Output of a DFT surrogate for possibly hypothetical materials (not first-principles results).

With ML-DFT (r2SCAN), we obtain for monoclinic MgNa4Ge2Se6 in C2 an electron polaron binding energy Ep of 54 meV.
Calculations on orthorhombic IrLi3H4 in Cmcm with ML-DFT (r2SCAN) yield an electron polaron binding energy Ep of 38 meV.
Calculations on rhombohedral CuYSnSeS2 in R3 with ML-DFT (r2SCAN) yield an electron polaron binding energy Ep of 42 meV.
Calculations on monoclinic PdSbAsO6 in C2/m with ML-DFT (r2SCAN) yield an electron polaron binding energy Ep of 154 meV.